SrTe5Pb4S2 [P-42m] was studied in ML-r2SCAN+D4, where its ΔHf equals -0.6 eV atom⁻¹.
Ti2AlC/AlN(000-1) was studied in ML-r2SCAN with HSE06 band edges (remark: this method failed a lab check), where its n-SBH equals 0.4 eV.